Machine-learning estimates, not calculations

| formula | space group | system | theory | result |
|---|---|---|---|---|
| β-Si3N4 | - | nearest-neighbour configuration of the N interstitial and a single Sn atom replacing Si | surrogate HSE06 | binding energy (positive if they attract) (Sn_Si(0) + N_i(+2) → Sn_Si–N_i(+2)) 0.22 eV |
| 4H-SiC | - | P_Si-K_i pair | ML-predicted HSE06 | binding energy, neutral complex from neutral partners 0.26 eV |
| Si-I | - | single Mn interstitial as a nearest neighbour of substitutional Ge on the Si site | ML-predicted HSE06 | binding energy (positive if they attract) (Fermi level at the valence band's top) -0.01 eV |
| monoclinic HfO2 | P21/c | Mg on Hf's site next to interstitial Ni | ML-predicted HSE06 | binding energy (attraction positive) for Mg_Hf(-2) + Ni_i(+3) → Mg_Hf–Ni_i(+1) 2.68 eV |
| θ-Al2O3 | C2/m | Br on O's site next to a vacancy of O | ML-predicted HSE06 | neutral-state association energy 1.24 eV |
| bulk 2H-MoS2 | - | extra C atom between lattice sites directly beside Hf at a site normally held by Mo | ML-estimated HSE06 | complex binding energy for total charge +1 1.67 eV |
| bixbyite In2O3 | - | Si_In-Ta_In complex | surrogate HSE06 | binding energy (positive if they attract) (Si_In(+1) + Ta_In(+2) → Si_In–Ta_In(+3)) -0.09 eV |
| baddeleyite (ZrO2) | - | first-neighbour pair formed by substitutional Mg on the Zr site and one Cu atom in an interstitial position | ML-HSE06 | fixed-charge binding energy for Mg_Zr(0) + Cu_i(+2) → Mg_Zr–Cu_i(+2) 0.62 eV |
| CuAu-I ordered InGaAs2 | - | Si_In-Ni_i complex, an ordered alloy | surrogate HSE06 | binding energy (positive if they attract) (between neutral defects) 0.14 eV |
| wurtzite ZnO | P63mc | substitutional Br on the O site next to the N_i defect | ML-HSE06 | binding energy evaluated at mid-gap -0.03 eV |
| wurtzite AlN | - | Mn_Al-Sr_Al pair | ML-estimated HSE06 | binding energy (positive if they attract) (Mn_Al(+1) + Sr_Al(+1) → Mn_Al–Sr_Al(+2)) 0.53 eV |
| zinc-blende InP | F-43m | Ag_In-B_In pair | ML-estimated HSE06 | association energy for Ag_In(0) + B_In(0) → Ag_In–B_In(0) 0.17 eV |
| rutile TiO2 | - | complex of an As atom occupying an O site and substitutional Si on the Ti sublattice | ML-predicted HSE06 | binding energy of the complex formed via As_O(+5) + Si_Ti(0) → As_O–Si_Ti(+5) 1.09 eV |
| bulk 2H-WSe2 | - | nearest-neighbor pair of a Se_i interstitial and La in place of one W atom | estimated HSE06 | binding energy (positive if they attract) (Fermi level at mid-gap) 0.28 eV |
| HfSiO4 | I41/amd | Al_Si-Mg_Si pair | ML-HSE06 | pair binding energy for a Fermi level at mid-gap -0.75 eV |
| alpha-quartz SiO2 | - | Be_Si-Se_O pair | ML-predicted HSE06 | binding energy of the neutral pair 4.3 eV |